However they are worded, all statements below give machine-learned estimates of the named method's results, not calculations or measurements. Some random noise has been added.

In estimated DFT-HSE06, the E$_{b}$ (neutral pair from neutral constituents, isolated defects minus complex) associated with Ni on the Ga site neighboring a Sb-site vacancy (Ni$_{Ga}$–V$_{Sb}$) in gallium antimonide is 0.9 eV.
Within the estimated DFT-HSE06 approximation, the pair binding strength (energy by which the neutral pair lies below its separate neutral constituents) for the nearest-neighbour pair of the Ag adatom and an extra H atom on the monolayer in 1L MoTe2 takes the value 1.17 eV.
At the estimated DFT-HSE06 level, the pair binding energy (neutral defects, energy released on pairing) for boron substituting for gallium next to strontium substituting for gallium in AsGa is 0.7 eV.
Estimated DFT-HSE06 predicts the binding energy (positive if they attract) (between neutral defects) for the (S$_\text{i}$–P$_\text{O}$) defect complex in monoclinic HfO$_2$ to be 3.6 eV.
Applied to a P–Sr defect pair (P_N–Sr_Ga) in wurtzite gallium nitride, estimated DFT-HSE06 gives the complex binding energy (neutral pair from neutral constituents, energy released on pairing) as about -0.2 eV.
Estimated pairing energy (neutral defects, positive if bound) for the Al_Ga–Nb_In pair in CuAu-I ordered InGaAs2 (P-4m2, atomically ordered alloy) (estimated DFT-HSE06): 0.2 eV.
For a pair made of the Co interstitial and substitutional Ag on the Be site in wurtzite BeO, the estimated DFT-HSE06 binding energy E_b (neutral pair from neutral constituents, positive = bound) is 6.6 eV.
Note on an As-on-O substitution next to a La-on-Zr substitution in baddeleyite (ZrO₂): E_bind (positive if bound) for neutral defects with estimated DFT-HSE06 is about 1.02 eV.
The short answer is that the estimated DFT-HSE06 binding energy of the complex for neutral defects (energy released on pairing) for a Nb–Pt defect pair (Nb_i–Pt_i) in indium monophosphide is 1.0 eV.
According to estimated DFT-HSE06, the binding energy (positive if they attract) (between neutral defects) for C on Zr's site next to Mg on Zr's site in monoclinic ZrO2 (P21/c) equals 1.36 eV.
